Surrogate-model predictions for materials that may not exist.

ML-r²SCAN run on ZnGeAsP in R3m (remark: without LO-TO splitting) finished: ω_max(Γ) = 376 cm^-1
ML-r²SCAN run on AlBaLiAs2 in C2/m (remark: without LO-TO splitting) finished: ω_max(Γ) = 411 cm^-1
ML-r²SCAN run on AlGa2Ag3Se6 in I-4 (remark: without LO-TO splitting) finished: ω_max(Γ) = 342 cm^-1
ML-r2SCAN+U+rVV10 run on K2Cu(CO3)2·4H2O in P21/c (remark: without LO-TO splitting) finished: ω_max(Γ) = 3596 cm^-1
ML-r2SCAN+U run on BaVF6 in P-1 (remark: without LO-TO splitting) finished: ω_max(Γ) = 637 cm^-1
ML-r2SCAN+rVV10 run on PdK4As2Se8 in P-1 (remark: without LO-TO splitting) finished: ω_max(Γ) = 313 cm^-1
ML-r²SCAN run on CsCrP2S7 in C2 (remark: without LO-TO splitting) finished: ω_max(Γ) = 604 cm^-1
ML-r2SCAN+U run on CoMnYCaO6 in Pc (remark: without LO-TO splitting) finished: ω_max(Γ) = 687 cm^-1